ML-G0W0 with spin-orbit coupling predicts that Si3HBr6Cl7 in P21/c has an estimated band gap of 7.46 eV.
ML-HSE06 gives tetragonal LaSb₂Se in P4/nmm an estimated band gap of 0.00 eV.
ML-HSE06 gives hexagonal ThTiN₂ in P6₃/mmc an estimated band gap of 0.00 eV.
ML-HSE06 predicts that triclinic ZrBi₁₆O₁₉(SeO₃)₇ in P1 has an estimated band gap of 3.76 eV.
ML-HSE06+D3 predicts that tetragonal Na₅S₃ in P4₂/mnm has an estimated band gap of 2.17 eV.
ML-HSE06+D3 gives orthorhombic Ca₂In₅Ge₆As₃S₁₁ in Cmcm an estimated band gap of 1.07 eV.
ML-HSE06 gives orthorhombic Ba₆Br₇Cl₅ in Amm2 an estimated band gap of 5.73 eV.
ML-HSE06 predicts that C11H12Br2N2Pd in P-1 has an estimated band gap of 3.36 eV.
ML-HSE06 gives monoclinic Li₄MgCrO₆ in C2 an estimated band gap of 1.86 eV.
ML-GW (G0W0 from HSE06) gives trigonal KSr₂Ti₂OsO₉ in P3̄m1 an estimated band gap of 1.91 eV.
ML-G0W0 with spin-orbit coupling predicts that monoclinic KLiMnO₂ in C2/m has an estimated band gap of 3.64 eV.
ML-HSE06 predicts that triclinic AgNb₂O₆ in P1̄ has an estimated band gap of 1.70 eV.
ML-HSE06 predicts that Sr4Sn3TiO12 in P21 has an estimated band gap of 4.45 eV.
ML-GW (G0W0 from r2SCAN) predicts that monoclinic ZnBe₄Te₅ in P2₁ has an estimated band gap of 3.37 eV.
ML-HSE06 gives hexagonal CsAs₄O₆Br in P6/mmm an estimated band gap of 4.37 eV.
ML-HSE06 gives Sr3ZnSi2 in P21/c an estimated band gap of 0.70 eV.
ML-DD-r2SCANH predicts that hexagonal P₂H₆C₄N₅ in P6₃/mcm has an estimated band gap of 4.93 eV.
ML-HSE06 predicts that orthorhombic Sr₃CaFe₂O₆ in Cmc2₁ has an estimated band gap of 2.74 eV.
ML-HSE06 gives YBi7V24O72 in C2 an estimated band gap of 3.78 eV.
ML-HSE06 gives monoclinic Y₁₂In₄Se₁₅S₉ in C2/c an estimated band gap of 2.36 eV.
ML-HSE06 predicts that tetragonal Nb₃FeF₁₁ in I4/m has an estimated band gap of 1.68 eV.
ML-HSE06 predicts that monoclinic Rb₂CaHf₂MgAg₂O₈ in P2/m has an estimated band gap of 3.79 eV.
ML-HSEsol gives tetragonal Cs₄Bi₂I₃Cl₉ in P4mm an estimated band gap of 1.39 eV.
ML-HSE06 predicts that orthorhombic Pd₂HfO₆ in Pmn2₁ has an estimated band gap of 1.75 eV.
ML-HSE06 predicts that monoclinic K₂TaB₇H₂O₁₄ in C2/c has an estimated band gap of 4.59 eV.
ML-HSE06 gives Ba2CoTeO6 in Fm-3m an estimated band gap of 2.96 eV.
ML-HSE06+D3 gives orthorhombic AlSI in Pca2₁ an estimated band gap of 3.88 eV.
ML-HSE06 gives monoclinic Ag₁₆Mg₈ScGa₇F₅₆ in C2/m an estimated band gap of 3.81 eV.
ML-HSE06 predicts that tetragonal Sr₃VO₅ in P4/ncc has an estimated band gap of 2.70 eV.
ML-HSE06 predicts that triclinic MnAl₇F₂₄ in P1̄ has an estimated band gap of 3.59 eV.
ML-HSE06 gives monoclinic Y₆Ge₃TeSe₂ in C2/m an estimated band gap of 0.00 eV.
ML-HSE06 predicts that cubic K₃BiO₃ in I4̄3m has an estimated band gap of 4.19 eV.